Machine-learning estimates, not calculations

Crystal; Symmetry; Case; Theory; Remark; Result
IGZO (InGaZnO₄); P2/m, no. 10; zinc–gallium divacancy (V_Zn–V_Ga), ordered alloy phase; ML-HSE06; shallow levels aren't counted; trap level Et − Ev (1-/2-) 1.55 eV
wurtzite beryllium oxide; P6₃mc, no. 186; Ti–Nb defect pair (Ti_Be–Nb_Be); surrogate HSE06; shallow levels aren't counted; trap level Et − Ev (2+/1+) 4.48 eV
zinc blende gallium antimonide; F4̄3m, no. 216; Ga–C defect pair (Ga_Sb–C_Sb); ML-predicted HSE06; shallow levels aren't counted; trap level Et − Ev (2-/3-) 0.46 eV
hexagonal lanthanum oxide; P3̄m1, no. 164; Y–Te defect pair (Y_La–Te_O); surrogate HSE06; shallow levels aren't counted; trap level Et − Ev (2+/0) 1.91 eV
m-hafnium oxide; -; Ti–Re defect pair (Ti_Hf–Re_Hf); ML-estimated HSE06; shallow levels aren't counted; trap level Et − Ev (1-/2-) 5.03 eV
magnesium oxide (MgO); Fm3̄m, no. 225; N–Ba defect pair (N_O–Ba_Mg); estimated HSE06; shallow levels aren't counted; trap level Et − Ev (3+/1+) 0.74 eV
HfZrO4; Pc; S on O's site next to Sr on Hf's site, an ordered alloy; surrogate HSE06; shallow levels aren't counted; trap level Et − Ev (2+/0) 1.99 eV
zinc blende indium phosphide; F4̄3m, no. 216; O–Ba defect pair (Oᵢ–Ba_In); surrogate HSE06; shallow levels aren't counted; acceptor ionization energy (0/1-) 0.39 eV